These calculated values have been blurred a little, so none is exact

approximate HSE06 run on zinc-blende GaAs, beryllium replacing a gallium atom paired with gallium in place of one arsenic atom finished: +1/0 level, VBM-referenced = 0.21 eV
approximate HSE06 run on θ-Al2O3, substitutional Mg on the Al sublattice paired with Si on the Al site finished: E(+1/0) − E_VBM = -0.26 eV
approximate HSE06 run on monoclinic HfO2, titanium at a hafnium site finished: E(+1/0) − E_VBM = 0.49 eV
approximate HSE06 run on β-Si3N4, Mg atom occupying a Si site finished: transition level above valence band (0/-1) = 0.69 eV
approximate HSE06 run on HfZrO4 [Pc], V_O-V_O complex, an ordered alloy finished: transition level above valence band (+1/0) = 4.31 eV
approximate HSE06 run on β-Ga2O3, Fe on Ga's site next to In on Ga's site finished: location of ε(0/-1) above the valence band edge = 4.29 eV
approximate HSE06 run on rutile TiO2 [P42/mnm], Al_Ti-V_O pair (remark: sensitive to the host's soft mode) finished: +2/+1 thermodynamic level (from VBM) = 0.19 eV
approximate HSE06 run on wurtzite AlN, single Y atom replacing Al and the N monovacancy side by side finished: thermodynamic +3/+2 level above the valence band = 0.83 eV
approximate HSE06 run on α-quartz SiO2, C_Si-Ga_Si complex finished: 0/-1 charge-state transition energy above the VBM = 1.14 eV
approximate HSE06 run on BN [F-43m], substitutional C on the N site in the first coordination shell of the Be_B substitutional defect finished: E(0/-1) − E_VBM = 1.73 eV
approximate HSE06 run on wurtzite GaN, Ge on Ga's site next to Li on Ga's site finished: transition level above valence band (+1/0) = 0.19 eV
approximate HSE06 run on C-type Y2O3, Al substituting for Y paired with a Hf atom occupying an Y site finished: 0/-1 ionization level above the VBM = 5.53 eV
approximate HSE06 run on Ge-I, Bi on Ge's site next to Bi on Ge's site finished: transition level above valence band (+2/0) = -0.29 eV
approximate HSE06 run on monoclinic ZrO2, vacancy left by a missing O atom immediately neighbouring C on the O sublattice finished: transition level above valence band (0/-1) = 4.83 eV